Task: estimate the ML-r²SCAN result for Ra2CaNpO6 (Fm-3m).
Answer: cohesive energy of the solid 5.90 eV per atom

Q: What does ML-r2SCAN+rVV10 give for B3TeS (P-3)?
A: The cohesive energy of the solid is 5.03 eV per atom.

Q: What does ML-r²SCAN give for ordered MnSi0.875Ge0.125Sb0.125P0.875 (P1)?
A: The cohesive energy of the solid is 3.97 eV per atom.

Q: What does ML-r²SCAN give for BNCl (P63mc)?
A: The cohesive energy of the solid is 5.12 eV per atom.